Formula & Space group & System & Method & Result \\
\hline
Ho$_2$Mn$_4$B$_8$C & Pbam & - & ML-r²SCAN & Young's modulus 387 GPa \\
AgHg$_2$BTe$_4$ & Pmn2$_1$ & - & ML-r²SCAN & unsigned hydrostatic piezo coefficient d$_h$ 1.6 pC/N \\
Sr$_2$Pd$_4$CuSn$_3$ & P-4m2 & - & ML-r²SCAN & ρλ product along the least favorable axis 26 ×10⁻¹⁶ Ω m² \\
Tm3Sb5O12 & I-43m & - & ML-r²SCAN+SOC & spin splitting Δ$_{CB}$ 2 meV \\
KLuCdTe$_3$ & Cmcm & - & ML-r²SCAN+rVV10 & elastic constant C$_{12}$ 13 GPa \\
BiCdTe$_2$Cl & Pnma & - & ML-r²SCAN & equivalent Debye temperature for the first phonon frequency moment 186 K \\
BaCa$_2$Y$_6$O$_{12}$ & P-6 & - & ML-r²SCAN & total IR intensity 17086 km/mol \\
CaSb$_2$O$_6$ & P-31m & 300 K & ML-r²SCAN & phonon thermal conductivity 13 W m⁻¹ K⁻¹ \\
HfBiSe4 & C2/m & - & ML-r²SCAN+rVV10 & reflectivity (450 nm) 32 % \\
Ta$_3$Al$_4$VGe$_4$ & P6/mmm & - & ML-r²SCAN & ρλ product along the least favorable axis 32 ×10⁻¹⁶ Ω m² \\
Zr$_3$Ru$_2$Au$_3$ & P-62m & - & ML-r²SCAN & unscreened plasma energy of the conduction electrons 3.4 eV \\
Ca6La5PtRh6 & Cmmm & - & ML-r²SCAN & energy of the lowest-lying plasmon 10 eV \\